Estimated by a model fitted to DFT

When Pm-3m KMgF3(100) on I-4 ZnGa2Te4(100) is calculated with ML-estimated r²SCAN+rVV10, the interfacial work of separation is 0.18 J m⁻².
When cubic TiRu (110) on tetragonal MgH₂ (110) is calculated with ML-estimated r²SCAN+rVV10 (remark: this method failed a lab check: work of separation), the interfacial work of separation is 2.31 J m⁻².
We ran ML-estimated r²SCAN+rVV10 on cubic TmMg (110) on cubic NbRuSb (100) (remark: this method failed a lab check: work of separation) and found that its interfacial work of separation is 2.78 J m⁻².
When P63/mmc Ti(0001) on Fm-3m PtSn2(111) is calculated with ML-estimated r²SCAN+rVV10, the interfacial work of separation is 2.8 J m⁻².
When an Al (111)/polar orthorhombic hafnia-type HfO₂ (210) stack is calculated with ML-estimated r²SCAN+rVV10 (remark: this method failed a lab check: a work of adhesion's change between two substrates), the interfacial work of separation is 1.27 J m⁻².
We ran ML-estimated r²SCAN+rVV10 on α-Pt₂Si (112) on tetragonal Pb₂ZrTiO₆ (100) [perovskite (110)] (remark: this method failed a lab check: work of separation) and found that its interfacial work of separation is 1.51 J m⁻².
When tetragonal Fe₂B (101) on tetragonal MnIr (112) is calculated with ML-estimated r²SCAN+rVV10, the interfacial work of separation is 4.12 J m⁻².
When TiO₂ (101) [I4₁/amd] on cubic CsF (110) is calculated with ML-estimated r²SCAN+rVV10, the interfacial work of separation is 0.71 J m⁻².
When ilmenite-type CaSnO₃ (011̄2) on tetragonal InGaP₂ (100) [zincblende (110)] is calculated with ML-estimated r²SCAN+rVV10, the interfacial work of separation is 1.18 J m⁻².
We ran ML-estimated r²SCAN+rVV10 on cubic BeS (100) on rock-salt CdO (100) and found that its interfacial work of separation is 1.91 J m⁻².
When cubic HfC (100) on tetragonal TlInSe₂ (100) is calculated with ML-estimated r²SCAN+rVV10 (remark: this method failed a lab check: work of separation), the interfacial work of separation is 0.58 J m⁻².
When α-W (110) on cubic LaRu₂ (100) is calculated with ML-estimated r²SCAN+rVV10, the interfacial work of separation is 4.66 J m⁻².
We ran ML-estimated r²SCAN+rVV10 on Pnma NaMgF3(010) on F-43m AlP(100) and found that its interfacial work of separation is 1.25 J m⁻².
We ran ML-estimated r²SCAN+rVV10 on cubic Rb₂S (110) on orthorhombic GdAlO₃ (001) and found that its interfacial work of separation is 0.76 J m⁻².
When P21/c Co2Al9(001) on P63/mmc CuS(0001) is calculated with ML-estimated r²SCAN+rVV10, the interfacial work of separation is 1.9 J m⁻².
We ran ML-estimated r²SCAN+rVV10 on cubic KBr (100) on cubic Rb₂O (110) and found that its interfacial work of separation is 0.41 J m⁻².